| Compound | Symmetry | Case | Theory | Remark | Result |
|---|---|---|---|---|---|
| NaVTeO6 | P-1, No. 2 | - | ML-HSE06 | - | static dielectric constant 12.6 |
| MoSn5Pt2 | Pbam, No. 55 | - | ML-r²SCAN | - | formation energy -0.21 eV per atom |
| Mg2Cd2TeSe3 | Cm, No. 8 | N replacing Te (N_Te) | ML-r2SCAN with HSE06 band edges | further charges may be stable | transition level above valence band (+1/0) 0.01 eV |
| Co4Re4Si4Ni2S | R-3m | - | ML-r²SCAN | - | shear modulus 92 GPa |
| aluminum (Al) | P63/mmc, No. 194 | In in dilute solid solution | ML-r²SCAN | - | heat of solution from its element 0.86 eV |
| glassy 39.9Al2O3·39.2SiO2·21HfO2 | - | - | ML-r²SCAN | a learned potential made the glass | static dielectric constant 8.3 |
| Ag3VSe2S2 | Cmm2, No. 35 | - | ML-r2SCAN and r2SCAN+rVV10 | - | static dielectric constant 6.21 |
| C15H13N3 | P-1, No. 2 | (01-2) surface plane, from the bulk band edges | ML-HSE06 | - | ionization energy 5.66 eV |